Surrogate-model predictions

ML-estimated r2SCAN gives Mo on the Sn site paired with a Sn vacancy carrying total charge -2 in SnO2 (rutile) a migration energy of 3.77 eV. surrogate r2SCAN gives I on O moving with a neighbouring V_O in charge state +1 in wurtzite ZnO a rate-limiting migration barrier of 2.67 eV. surrogate HSE06 predicts that substitutional Cl on the O sublattice diffusing with a O vacancy carrying total charge -1 in Al2O3 (corundum) has a hopping barrier for long-range diffusion of 5.36 eV. surrogate HSE06 predicts that interstitially diffusing Sc with charge +3 in Ga2O3 in C2/m (β-phase) has an activation energy for migration of 0.85 eV. ML-predicted r2SCAN gives As migration by the interstitial mechanism in ZrSiO4 in I41/amd (zircon-type, charge +3) an activation energy for migration of 1.3 eV. ML-predicted HSE06 predicts that Sc-site Sb with an adjacent Sc vacancy in charge state -3 in Sc2O3 (bixbyite) has an activation energy for migration of 2.71 eV. ML-estimated r2SCAN predicts that the +2 state of diffusing Ru interstitials in HfO2 (polar orthorhombic) has a kinetic barrier to long-range diffusion of 3.15 eV. ML-estimated r2SCAN predicts that vacancy-mediated B_Ta (V_Ta partner) in bcc Ta has a migration barrier of 1.32 eV. ML-predicted HSE06 predicts that diffusing Mo interstitials with charge +3 in InP (zinc-blende) has a kinetic barrier to long-range diffusion of 1.82 eV. estimated HSE06 gives N migration by the interstitial mechanism in Y3Al5O12 in Ia-3d (garnet, charge +1) a migration barrier of 1.89 eV. estimated r2SCAN predicts that mobile interstitial B in the -1 charge state in WSe2 in P63/mmc (bulk 2H) has an activation energy for migration of 1.25 eV. ML-predicted r2SCAN gives the +2 state of interstitial Mo atoms in germanium a migration barrier of 0.99 eV. estimated HSE06 gives the Zr interstitial with charge +2 in LiTaO3 in R3c (rhombohedral) a kinetic barrier to long-range diffusion of 2.02 eV. ML-estimated r2SCAN gives C-site Zr with an adjacent C vacancy carrying total charge -2 in SiC in P63mc (4H) a long-range migration barrier of 4.45 eV. ML-estimated r2SCAN gives Cl on the O site paired with a O vacancy with charge +1 in MgO (rock-salt) a long-range migration barrier of 4.59 eV. ML-HSE06 gives vacancy-mediated cadmium diffusion in Si in Fd-3m (diamond-cubic, on Si's site, paired with a vacancy of Si, charge -2) an activation energy for migration of 1.92 eV. ML-predicted HSE06 gives vacancy-mediated Sb_Zn (V_Zn partner) in the -1 charge state in ZnS in F-43m (zinc-blende) a long-range migration barrier of 1.72 eV. surrogate HSE06 predicts that Te on O moving with a neighbouring V_O in charge state 0 in anatase TiO2 has a migration energy of 3.04 eV. ML-predicted r2SCAN gives Cr(i) with charge +1 in monoclinic ZrO2 a diffusion barrier of 2.74 eV. ML-estimated r2SCAN predicts that substitutional Ge on the Ta sublattice diffusing with a Ta vacancy in TaC in Fm-3m (rock-salt) has a migration enthalpy of 4.33 eV. ML-predicted r2SCAN predicts that vacancy-assisted S on As sites (with V_As) in charge state 0 in AlAs (zinc-blende) has a diffusion barrier of 3.02 eV. surrogate HSE06 gives Ta(i) carrying total charge +1 in ZnSe in F-43m (zinc-blende) a rate-limiting migration barrier of 1.19 eV. ML-predicted r2SCAN gives As migration by the interstitial mechanism in HfZrO4 in Pc (ordered ferroelectric, charge +3) a migration energy of 1.98 eV. ML-estimated r2SCAN predicts that Bi(i)^+3 in InGaZnO4 in P2/m (ordered crystalline) has a hopping barrier for long-range diffusion of 1.53 eV.